# ML estimates for real and hypothetical materials (not simulated directly)

ML-r2SCAN+rVV10 gives KPdNpSe3 in Cmcm a resistivity–mean free path product along the best axis of 22 ×10⁻¹⁶ Ω m². ML-r2SCAN predicts that ZrTaB₂ in #107 has a resistivity–mean free path product along the best axis of 8 ×10⁻¹⁶ Ω m². ML-r2SCAN+rVV10 predicts that LaYAg₂Mg₄ in #99 has a resistivity–mean free path product along the best axis of 14 ×10⁻¹⁶ Ω m². ML-r2SCAN predicts that PtRhTe in #29 has a resistivity–mean free path product along the best axis of 15 ×10⁻¹⁶ Ω m². ML-r2SCAN predicts that V₃Co₂Cu₃Ni in #12 has a resistivity–mean free path product along the best axis of 15 ×10⁻¹⁶ Ω m². ML-r2SCAN predicts that SrNiCuZn in P-3m1 has a resistivity–mean free path product along the best axis of 10 ×10⁻¹⁶ Ω m². ML-r2SCAN gives BaMg2In2 in P4/nmm a resistivity–mean free path product along the best axis of 15 ×10⁻¹⁶ Ω m². ML-r2SCAN predicts that Ca₄RhGe in #15 has a resistivity–mean free path product along the best axis of 27 ×10⁻¹⁶ Ω m². ML-r2SCAN gives Pd2MnGa in I4/mmm a resistivity–mean free path product along the best axis of 9 ×10⁻¹⁶ Ω m². ML-r2SCAN predicts that La₃In₄Ga₂ in #12 has a resistivity–mean free path product along the best axis of 21 ×10⁻¹⁶ Ω m². ML-r2SCAN gives Ca₄Ge₁₅Te₂PSe₁₈ in #12 a resistivity–mean free path product along the best axis of 47 ×10⁻¹⁶ Ω m². ML-r2SCAN gives CaLaNi2Sb2 in P63/mmc a resistivity–mean free path product along the best axis of 17 ×10⁻¹⁶ Ω m². ML-r2SCAN predicts that Mg6Ni2Sr in Immm has a resistivity–mean free path product along the best axis of 15 ×10⁻¹⁶ Ω m². ML-r2SCAN predicts that WPtIr₂ in #63 has a resistivity–mean free path product along the best axis of 11 ×10⁻¹⁶ Ω m². ML-r2SCAN predicts that Pd₃AuC in #38 has a resistivity–mean free path product along the best axis of 10 ×10⁻¹⁶ Ω m². ML-r2SCAN predicts that Sr₃La₃Pd₄ in #38 has a resistivity–mean free path product along the best axis of 26 ×10⁻¹⁶ Ω m². ML-r2SCAN predicts that WFeRhPt in I-4m2 has a resistivity–mean free path product along the best axis of 10 ×10⁻¹⁶ Ω m². ML-r2SCAN predicts that Y₃Sc₃Zn₂In₂Pt₂ in #99 has a resistivity–mean free path product along the best axis of 18 ×10⁻¹⁶ Ω m². ML-r2SCAN predicts that Ba₃La₂Mg₃ in #71 has a resistivity–mean free path product along the best axis of 21 ×10⁻¹⁶ Ω m². ML-r2SCAN gives Sc2Au2As in P4/mbm a resistivity–mean free path product along the best axis of 12 ×10⁻¹⁶ Ω m². ML-r2SCAN gives Sc12Pd5In in Immm a resistivity–mean free path product along the best axis of 28 ×10⁻¹⁶ Ω m². ML-r2SCAN gives Y₃Sc₉Cu₄Au₂ in #8 a resistivity–mean free path product along the best axis of 26 ×10⁻¹⁶ Ω m². ML-r2SCAN gives La₁₀Lu₅In₆Si₃ in #63 a resistivity–mean free path product along the best axis of 41 ×10⁻¹⁶ Ω m². ML-r2SCAN predicts that Rh₄SnSb in #26 has a resistivity–mean free path product along the best axis of 18 ×10⁻¹⁶ Ω m². ML-r2SCAN gives RuAlSi in #31 a resistivity–mean free path product along the best axis of 12 ×10⁻¹⁶ Ω m². ML-r2SCAN gives TaFe₂HPd₇Pt₄ in #166 a resistivity–mean free path product along the best axis of 13 ×10⁻¹⁶ Ω m². ML-r2SCAN predicts that Sc₈Ni₂Rh in #39 has a resistivity–mean free path product along the best axis of 21 ×10⁻¹⁶ Ω m². ML-r2SCAN gives Hf4ScSn in C2/m a resistivity–mean free path product along the best axis of 16 ×10⁻¹⁶ Ω m². ML-r2SCAN predicts that TiTaPd6 in Pmm2 has a resistivity–mean free path product along the best axis of 12 ×10⁻¹⁶ Ω m². ML-r2SCAN predicts that La₄Au₅Zn in #123 has a resistivity–mean free path product along the best axis of 12 ×10⁻¹⁶ Ω m². ML-r2SCAN gives Sr3Rh4Ga4 in Immm a resistivity–mean free path product along the best axis of 17 ×10⁻¹⁶ Ω m². ML-r2SCAN predicts that Ti₃Fe₄In in #139 has a resistivity–mean free path product along the best axis of 13 ×10⁻¹⁶ Ω m².